A fitted model's guesses for known or invented materials

When NdNb11Si2Au2 (Cm) is calculated with ML-r²SCAN, the cell volume per atom is 18.2 A^3/atom. We ran an ML model of an independent-particle absorption spectrum (r2SCAN+rVV10, shifted to HSE06's gap) on NdNaS2 (P4/mmm) and found that its refractive-index anisotropy at 589 nm is 0.076. We ran ML-r²SCAN on AlMg4La2Sr3Ba (P4/mmm) and found that its light transmittance τ_v of a 10 nm layer is 35.9 %. When Zn2Ge2AsP3 (C2) is calculated with ML-r²SCAN, the c_v at 298 K is 0.398 J/g·K. We ran ML-r²SCAN on InGe3Rh6S4 (C2/m) and found that its imaginary part of the interband dielectric function at 5 eV is 8.8. When Ru5Cr2V (Fmm2) is calculated with ML-r²SCAN (remark: probably metallic, and in good metals electrons carry most of the heat), the minimum lattice thermal conductivity is 1.28 W m-1 K-1. When InRuNi2C (P4/mmm) is calculated with ML-r²SCAN, the imaginary part of the interband dielectric function at 5 eV is 10.9. We ran ML-r²SCAN on AlAg3La2 (Fmmm) and found that its imaginary part of the interband dielectric function at 1 eV is 40.1. We ran ML-r²SCAN on PtPd2Zn6VTi2 (P4/mmm) and found that its reflectivity (633 nm) is 56.1 %. When C2/c SrGa4O7(110) on Pbca HfO2(010) is calculated with ML-r2SCAN+rVV10, the interface dipole (ID) is -1.20 eV. When ZrScSi (P-62m) is calculated with ML-r²SCAN, the RMS Fermi velocity is 2.16 ×10⁵ m/s. We ran ML-r²SCAN on PtNi3Zr2 (P63/mmc) and found that its imaginary part of the interband dielectric function at 0.5 eV is 91. When Dy5Al2Ga3Ge5 (P63mc) is calculated with ML-r²SCAN, the E is 138 GPa. We ran ML-r2SCAN+rVV10 with HSE06 band edges on Cl replacing Se (Cl_Se) in Si3GeSe4 (Pm) (Δμ at the growth limit of lowest defect ΔH_f) (remark: further charges may be stable) and found that its formation energy at the VBM for charge state -1 is 2.41 eV. When amorphous Ti84Si16 is calculated with ML-r²SCAN (remark: a learned potential made the glass), the mean coordination number ⟨r⟩ is 12.0. When Al2ZnTe3S (P1) is calculated with ML-r²SCAN, the band gap E_g neglecting spin-orbit coupling (r2SCAN) is 2.17 eV.